According to ML-DFT-r2SCAN, Al₄Ir₃Mn (Pmmm) has a DOS at EF with SOC of 0.263 per eV per atom. According to ML-r2SCAN+rVV10, amorphous GeTeSe (atomic ratio Ge:Te:Se = 11:18:71) (remark: a learned potential made the glass) has a mean bond length ⟨d⟩ of 2.450 Å. According to ML-DFT-r2SCAN, Rh₃Mo₈Ta₁₅C₄ (P1) has a single-crystal elastic constant C12 of 176 GPa. According to ML-DFT-r2SCAN, Sn₇Ti₂Zr₄O₂₆ (P3₂) has a valence-band separation Ev1 − Ev2 of 0.003 eV. According to ML-DFT-HSE06, MnZnS₂ (Pmn2₁) has an estimated minimum direct band gap of 3.51 eV. At the ML-r2SCAN+U level, NbCrCa₂O₆ (P2₁/c) shows a net magnetization of 0.000 μB per atom. According to ML-HSE06 with spin–orbit coupling, the In₀.₁₈₇₅Al₀.₀₆₂₅Ga₀.₇₅As/AlP₀.₄₃₇₅As₀.₅₆₂₅ heterojunction (substrate: GaAs(001)) has an estimated Eg(first layer) of 1.13 eV. At the ML-DFT-r2SCAN level, Ni₂Nd₃P₂N₃ (I4/mmm) shows a volume of 14.6 Å^3/atom. At the ML-DFT-r2SCAN level, FeTaHfSi₂ (C2/m) shows a K of 186 GPa. At the ML-DFT-r2SCAN level, GaAs3 (R3m) shows an rms Fermi velocity ⟨v_F²⟩^(1/2) of 5.10 ×10⁵ m/s. According to ML-r2SCAN+U, Nb(SeO3)2 (P21/c) has a net magnetization of 0.024 μB per atom. According to ML-r2SCAN+U, TcGe₂TeO₈ (P2₁) has an average phonon frequency ⟨ω⟩ of 394 cm⁻¹. According to ML-r2SCAN+rVV10, amorphous B₂₈.₃Ba₁₄.₆O₅₇.₁ (remark: a learned potential made the glass) has an average cation coordination number of 4.96. At the ML-DFT-r2SCAN level, the (101) silicon(IV) oxide surface (I-42d) (from the bulk band edges) shows an EA of 4.06 eV. According to ML-r2SCAN+rVV10, TiCaSe₂ (P4/nmm) has a maximum Drude plasma frequency of 1.92 eV. According to ML-DFT-r2SCAN, AgCuZn₂ (P2₁/m) has a single-crystal elastic constant C11 of 163 GPa.